A fitted model's guesses for known or invented materials:

ML-r2SCAN+rVV10 with HSE06 band edges run on Pt3Sn(111) deposited on V2O5(001) (shcherbinaite structure) finished: electron barrier = 0.5 eV
ML-r2SCAN run on amorphous La52Al48 oxide (remark: a learned potential made the glass) finished: static dielectric constant = 17
ML-r2SCAN, quasi-harmonic to first order run on Sc4In2N in Cmmm finished: mean linear thermal expansion at 300 K by r2SCAN = 11 10⁻⁶/K
ML-r2SCAN run on amorphous Ni0.15Si0.85 (2.364 g/cm3) (remark: a learned potential made the glass) finished: static dielectric constant = 18